Learned estimates of DFT results for materials that may not exist:

ML-r2SCAN+rVV10 on a learned potential's paths gives V_{Ca} migration in monoclinic Sn5RhCa12 (space group C2/m) (path: the easiest) a migration barrier of 0.55 eV.
ML-HSE06 on a learned potential's paths gives Ag migration by the interstitial mechanism in Ag3Bi2AsS6 (space group Pna21) (charge: 1, path: the easiest) a migration barrier of 0.23 eV.
ML-r2SCAN+rVV10 on a learned potential's paths gives V_{As} migration in trigonal Cu3AlAs2 (space group P31m) (ion charge: -3, path: the easiest) a migration barrier of 0.75 eV.
ML-r2SCAN on a learned potential's paths predicts that diffusion of interstitial W in orthorhombic V24Si3Ge3W2 (space group Pmmm) (path: the easiest) has a migration barrier of 0.62 eV.
ML-r2SCAN on a learned potential's paths gives V_{Se} migration in cubic Zr3Se (space group Pa-3) (ion charge: -2, path: the easiest) a migration barrier of 1.70 eV.
ML-r2SCAN on a learned potential's paths gives diffusion of interstitial Ag in orthorhombic Sr2Ag (space group Pnma) (path: the easiest) a migration barrier of 0.30 eV.
ML-r2SCAN on a learned potential's paths gives diffusion of interstitial Y in orthorhombic Ca3Y3Sn4 (space group Amm2) (path: the easiest) a migration barrier of 0.70 eV.
ML-r2SCAN on a learned potential's paths gives Zn migration by the vacancy mechanism in ZnSnAs2 (space group I-42d) (charge: 2, path: the easiest) a migration barrier of 1.78 eV.
ML-r2SCAN on a learned potential's paths predicts that V_{As} migration in cubic Cr3Sn3As21C2 (space group P-43m) (path: the easiest) has a migration barrier of 0.72 eV.
ML-r2SCAN on a learned potential's paths predicts that diffusion of interstitial Ni in tetragonal FeNi3 (space group I4/mmm) (path: the easiest) has a migration barrier of 0.23 eV.
ML-r2SCAN on a learned potential's paths gives V_{Rh} migration in monoclinic AcNbInRhO7 (space group C2) (ion charge: 2, path: the easiest) a migration barrier of 2.56 eV.
ML-r2SCAN on a learned potential's paths gives v_{O} migration in orthorhombic strontium metavanadate (SrV2O6) (space group C2221) (ion charge: -2, path: the easiest) a migration barrier of 0.54 eV.
ML-HSE06 on a learned potential's paths predicts that V_{Bi} migration in tetragonal BiNO4 (space group I41/a) (ion charge: 3, path: the easiest) has a migration barrier of 2.54 eV.
ML-r2SCAN on a learned potential's paths gives V_{Ba} migration in orthorhombic barium digermanide (BaGe2) (space group Pnma) (ion charge: 3, path: the easiest) a migration barrier of 1.05 eV.
ML-r2SCAN+rVV10 on a learned potential's paths predicts that V_{Zn} migration in rhombohedral Zn4OSe3 (space group R3m) (ion charge: 2, path: the easiest) has a migration barrier of 0.86 eV.
ML-r2SCAN on a learned potential's paths gives diffusion of interstitial Ni in trigonal Mg6Al2GaNi27 (space group P-31m) (path: the easiest) a migration barrier of 0.42 eV.
ML-r2SCAN+U on a learned potential's paths predicts that Sr migration by the vacancy mechanism in Sr2CoGe2O7 (space group P-421m) (charge: 2, path: the easiest) has a migration barrier of 1.11 eV.
ML-HSE06 on a learned potential's paths predicts that S migration by the vacancy mechanism in Y4Sc3S8 (space group C2/m) (charge: -2, path: the easiest) has a migration barrier of 2.29 eV.
ML-HSE06 on a learned potential's paths predicts that V_{O} migration in tetragonal YMnSO4 (space group I4/mmm) (ion charge: -2, path: the easiest) has a migration barrier of 0.49 eV.
ML-r2SCAN on a learned potential's paths predicts that diffusion of interstitial O in monoclinic C5H11GdO8 (space group P21/m) (path: the easiest) has a migration barrier of 0.71 eV.
ML-r2SCAN on a learned potential's paths predicts that V_{Sc} migration in monoclinic ScGa3N4 (space group Cm) (ion charge: 3, path: the easiest) has a migration barrier of 1.20 eV.
ML-r2SCAN on a learned potential's paths predicts that diffusion of interstitial Sb in tetragonal Be4Sb2Te3 (space group P-4m2) (ion charge: 1, path: the easiest) has a migration barrier of 0.39 eV.
ML-HSE06 on a learned potential's paths predicts that diffusion of interstitial Ca in monoclinic Na4Ca2SiP4 (space group Cc) (ion charge: 2, path: the easiest) has a migration barrier of 0.58 eV.
ML-HSE06 on a learned potential's paths gives V_{Zn} migration in monoclinic zinc tetraphosphide (ZnP4) (space group P21/c) (ion charge: 2, path: the easiest) a migration barrier of 1.20 eV.
ML-r2SCAN on a learned potential's paths gives V_{Be} migration in cubic CoBe4Al (space group F-43m) (ion charge: 2, path: the easiest) a migration barrier of 0.95 eV.
ML-r2SCAN on a learned potential's paths predicts that diffusion of interstitial Sn in orthorhombic Ti4AsSn7 (space group I212121) (path: the easiest) has a migration barrier of 0.20 eV.
ML-r2SCAN on a learned potential's paths predicts that diffusion of interstitial Rb in tetragonal Rb2BaNp2O7 (space group I4/mmm) (ion charge: 2, path: the easiest) has a migration barrier of 0.44 eV.
ML-r2SCAN on a learned potential's paths predicts that Co migration by the interstitial mechanism in Co3ZnAl2 (space group Pbca) (path: the easiest) has a migration barrier of 0.41 eV.
ML-HSE06 on a learned potential's paths predicts that V_{Ru} migration in cubic RuHf (space group P213) (path: the easiest) has a migration barrier of 2.41 eV.
ML-HSE06 on a learned potential's paths gives Mg migration by the vacancy mechanism in Mg9In6Ni3Ir (space group I-4m2) (charge: -2, path: the easiest) a migration barrier of 0.65 eV.
ML-r2SCAN on a learned potential's paths gives V_{Ni} migration in hexagonal CaNi3 (space group P63/mmc) (path: the easiest) a migration barrier of 1.18 eV.
ML-r2SCAN+U on a learned potential's paths predicts that V_{O} migration in orthorhombic Li2FeScO4 (space group Imma) (ion charge: -2, path: the easiest) has a migration barrier of 0.89 eV.